Surrogate-model predictions

At the surrogate r2SCAN+rVV10 level, the CuAlS2(110)/NdRhO3(100) interface shows a work of interfacial separation of 1.74 J m-2.